Machine-learning estimates, not calculations

{"formula": "antiperovskite Ti3AlC(100)/cubic SrO(100) interface", "xc": "ML-r2SCAN+rVV10", "remark": "this method failed a lab check: work of separation", "interfacial work of separation [J m⁻²]": 1.23}
{"formula": "P63/mmc BN(0001) on F-43m AlP(111)B", "xc": "ML-r2SCAN+rVV10", "interfacial work of separation [J m⁻²]": 0.27}
{"formula": "Ni(111)/MoB(110)", "xc": "ML-r2SCAN+rVV10", "remark": "this method has passed no lab check, and failed one on pairs that react", "interfacial work of separation [J m⁻²]": 4.25}
{"formula": "C49 ZrSi2(001)/α-CdP2(100) interface", "xc": "ML-r2SCAN+rVV10", "remark": "this method failed a lab check: work of separation", "interfacial work of separation [J m⁻²]": 1.04}
{"formula": "cubic LaMg2(100)/orthorhombic TiSi(001) interface", "xc": "ML-r2SCAN+rVV10", "interfacial work of separation [J m⁻²]": 2.27}
{"formula": "cubic MgAl2O4(111)/monoclinic LuNbO4(110) interface", "xc": "ML-r2SCAN+rVV10", "interfacial work of separation [J m⁻²]": 2.4}
{"formula": "cubic Nb3Pt(100)/tetragonal Hf2Ge(101) interface", "xc": "ML-r2SCAN+rVV10", "interfacial work of separation [J m⁻²]": 4.11}
{"formula": "La(001) on ZrO2(−111) (baddeleyite structure)", "xc": "ML-r2SCAN+rVV10", "remark": "this method failed a lab check: a work of adhesion's change between two substrates", "interfacial work of separation [J m⁻²]": 1.49}
{"formula": "Fm-3m ScS(100) on Pnma Sr2Si(001)", "xc": "ML-r2SCAN+rVV10", "remark": "this method failed a lab check: work of separation", "interfacial work of separation [J m⁻²]": 0.63}
{"formula": "tetragonal MoSi2(001)/tetragonal Fe2B(001) interface", "xc": "ML-r2SCAN+rVV10", "interfacial work of separation [J m⁻²]": 4.61}
{"formula": "InSe(0001) (P-6m2)/fluorite-type HgF2(111) interface", "xc": "ML-r2SCAN+rVV10", "interfacial work of separation [J m⁻²]": 0.5}
{"formula": "hexagonal LiPd(10-10)/hexagonal NbSe2(0001) interface", "xc": "ML-r2SCAN+rVV10", "interfacial work of separation [J m⁻²]": 1.81}
{"formula": "Pm-3m CoGa(110) on Pnma LaAsTe(001)", "xc": "ML-r2SCAN+rVV10", "remark": "this method failed a lab check: work of separation", "interfacial work of separation [J m⁻²]": 1.4}
{"formula": "cubic HfPdSn(110)/trigonal BeF2(01-11) interface", "xc": "ML-r2SCAN+rVV10", "interfacial work of separation [J m⁻²]": 1.28}
{"formula": "hexagonal AuSn(10-11)/cubic NiAl(110) interface", "xc": "ML-r2SCAN+rVV10", "interfacial work of separation [J m⁻²]": 2.09}
{"formula": "hexagonal Ti2GaC(0001)/cubic Mo3Ge(100) interface", "xc": "ML-r2SCAN+rVV10", "interfacial work of separation [J m⁻²]": 4.3}
{"formula": "L10 MnPt(101)/trigonal Ge2As2Te5(0001) interface", "xc": "ML-r2SCAN+rVV10", "remark": "this method failed a lab check: work of separation", "interfacial work of separation [J m⁻²]": 1.26}
{"formula": "hexagonal LiPd(10-10)/triclinic CaGe2O5(100) interface", "xc": "ML-r2SCAN+rVV10", "remark": "this method failed a lab check: work of separation", "interfacial work of separation [J m⁻²]": 0.95}
{"formula": "orthorhombic V3B4(001)/trigonal SrMg2N2(0001) interface", "xc": "ML-r2SCAN+rVV10", "remark": "this method failed a lab check: work of separation", "interfacial work of separation [J m⁻²]": 2.69}
{"formula": "I4/mcm Mo2B(101) on Fm-3m MgS(100)", "xc": "ML-r2SCAN+rVV10", "remark": "this method failed a lab check: work of separation", "interfacial work of separation [J m⁻²]": 1.89}
{"formula": "Ir(001) on NaCl(001) (rock salt structure)", "xc": "ML-r2SCAN+rVV10", "remark": "this method failed a lab check: a work of adhesion's change between two substrates", "interfacial work of separation [J m⁻²]": 0.55}
{"formula": "α-W(111)/rhombohedral TlSbTe2(0001) interface", "xc": "ML-r2SCAN+rVV10", "remark": "this method failed a lab check: work of separation", "interfacial work of separation [J m⁻²]": 1.53}
{"formula": "hexagonal WN(10-10)/orthorhombic Nb3B4(001) interface", "xc": "ML-r2SCAN+rVV10", "interfacial work of separation [J m⁻²]": 3.73}
{"formula": "CuAu(101)/baddeleyite-type HfO2(111)", "xc": "ML-r2SCAN+rVV10", "remark": "this method failed a lab check: a work of adhesion's change between two substrates", "interfacial work of separation [J m⁻²]": 0.89}
{"formula": "hexagonal NbN(10-10)/tetragonal CuAl2(101) interface", "xc": "ML-r2SCAN+rVV10", "interfacial work of separation [J m⁻²]": 2.42}
{"formula": "orthorhombic Ni2Ge(100)/cubic C(110) interface", "xc": "ML-r2SCAN+rVV10", "remark": "this method failed a lab check: work of separation", "interfacial work of separation [J m⁻²]": 3.3}
{"formula": "Cu3Au(111)/B-terminated Mo2B(001)", "xc": "ML-r2SCAN+rVV10", "remark": "this method has passed no lab check, and failed one on pairs that react", "interfacial work of separation [J m⁻²]": 3.23}
{"formula": "monoclinic Co2Al9(101)/orthorhombic TiSi(001) interface", "xc": "ML-r2SCAN+rVV10", "interfacial work of separation [J m⁻²]": 3.1}
{"formula": "I4/mmm Ba2ZrO4(001) on R-3m B6P(0001)", "xc": "ML-r2SCAN+rVV10", "interfacial work of separation [J m⁻²]": 1.22}
{"formula": "Pm-3m LaMg(100) on Pnma Ni2Si(100)", "xc": "ML-r2SCAN+rVV10", "interfacial work of separation [J m⁻²]": 3.33}
{"formula": "fcc Co(111)/rhombohedral KBrO3(11-20) interface", "xc": "ML-r2SCAN+rVV10", "remark": "this method failed a lab check: work of separation", "interfacial work of separation [J m⁻²]": 3.52}
{"formula": "tetragonal GeO2(100)/tetragonal Cu2HgSiTe4(110) interface", "xc": "ML-r2SCAN+rVV10", "interfacial work of separation [J m⁻²]": 0.43}